Rough figures, taken from calculations and perturbed at random

crystal & symmetry & system & theory & remark & result \\
\hline
sphalerite-type CdTe & - & Ag$_{Cd}$–As$_{Te}$ & approximate HSE & the host may rearrange around As_Te(+1) & binding energy (positive if they attract) (Ag_Cd(0) + As_Te(+1) + h⁺ → Ag_Cd–As_Te(+2)) 0.69 eV \\
4H-SiC & P63mc & Cl on C's site next to interstitial H & approximate HSE & Cl_C–H_i(+4) may not be converged & transition level above valence band (+4/+2) -0.42 eV \\